Rough figures, taken from calculations and perturbed at random

{"compound": "ferroelectric orthorhombic HfO2", "system": "(O(i)–Ti(Hf)) defect complex", "method": "approximate DFT-HSE06", "remark": "the host may rearrange around O_i(+2)", "E_b ((Ti(Hf)-O(i))^{2+} from Ti(Hf)^{0} + O(i)^{2+}, isolated defects minus complex) [eV]": 0.83}
{"compound": "zinc-blende InP", "system": "antimony interstitial migration, q = +3", "method": "approximate DFT-r2SCAN", "migration energy (E_m) for three-dimensional transport [eV]": 0.51}
{"compound": "monoclinic Ga2O3", "system": "(Li(Ga)–Fe(Ga)) defect complex", "method": "approximate DFT-HSE06", "double donor level (2+/+) above E_v [eV]": 0.75}
{"compound": "CdTe", "space_group": "F-43m", "system": "Fe migration by the interstitial mechanism, zinc-blende, charge +2, unpaired electrons: 4", "method": "approximate DFT-r2SCAN", "remark": "The search reached its limit of time before it had tried every likely hop, so a lower path is likelier than usual", "migration energy (E_m) for three-dimensional transport [eV]": 0.7}